Properties predicted by machine learning

[ML-DFT-r2SCAN] Ti2W3Si (space group R-3m): ratio of absorption cross-section to particle volume for a small sphere suspended in water at wavelengths of 400 to 700 nm = 11 μm²/μm³
[ML-DFT-r2SCAN] TiFe₃Bi₃Sb (space group P2₁2₁2₁, No. 19): ratio of absorption cross-section to particle volume for a small sphere suspended in water at wavelengths of 400 to 700 nm = 12 μm²/μm³